{"formula": "Ca2YAl9", "sg": "R-3m", "xc": "ML-DFT (r2SCAN)", "total DOS at the Fermi energy [per eV per atom]": 0.42}
{"formula": "Cu4Sn3Ga", "sg": "Im-3m", "xc": "ML-DFT (r2SCAN)", "total DOS at the Fermi energy [per eV per atom]": 0.34}
{"formula": "Fe5Bi3Ge2", "sg": "Cmcm", "xc": "ML-DFT (r2SCAN)", "total DOS at the Fermi energy [per eV per atom]": 0.54}
{"formula": "Ba2In3Bi3", "sg": "Pmmm", "xc": "ML-r²SCAN+rVV10", "total DOS at the Fermi energy [per eV per atom]": 0.44}